A machine-learned model estimated all of the following values to approximate the stated functional; they are not calculations or measurements. Some random noise has been added.

For the nearest-neighbour pair of a single Si vacancy and Ru at a site normally held by Ge in SiGe, ordered as zinc blende (the real alloy is random), the ML-predicted HSE06 pair stabilization energy (energy saved by combining two neutral defects into a neutral complex) is 1.98 eV.
We consider Sn(100)/rock salt-type TaC(001) with 11.0 atoms/nm² of N between film and substrate (remark: this method has passed no lab check, and failed one on pairs that react), for which the ML-predicted r2SCAN+rVV10 interfacial work of separation is 1.1 J/m2.
For the dopant segregation energy (best interface site relative to the semiconductor interior, negative if the interface is preferred) for the Bi_Si substitutional defect at the buried interface of Al (fcc)-covered Si(111) (remark: an idealized interface), the ML-predicted r2SCAN value is -0.86 eV.
Note that the ML-predicted r2SCAN impurity-modified work of separation for a film of Ag(001) on rock salt-type HfC(001) with 5.6 atoms/nm² of S at the interface (remark: not checked against measurements) is about 0.3 J/m².
The ML-predicted r2SCAN value of the work of separation (relaxed, with the impurity staying on whichever surface gives the lower energy) for the interface between Au(111) and PdCoO2(01-12) (delafossite structure) containing an amount of O equivalent to 0.83 ML (remark: not checked against measurements) is 0.2 J/m².
In ML-predicted HSE06, the pair stabilization energy (energy saved by combining two neutral defects into a neutral complex) associated with a defect pair in monolayer WS2 with an empty S lattice site next to the N_S substitutional defect is 1.4 eV.
What does ML-predicted r2SCAN give for the interfacial segregation energy (energy at the preferred interface site, taking the semiconductor interior as zero) of the Sb-on-Ge substitution at the buried interface of Rh-covered Ge(001) (remark: an idealized interface)? -1.02 eV.
Property: association energy (energy released on pairing, with all species neutral); system: a complex of Ta substituting for Be and one Cr atom in place of a host Be atom at nearest-neighbour separation in BeO; ML-predicted HSE06 value: about 2.0 eV.
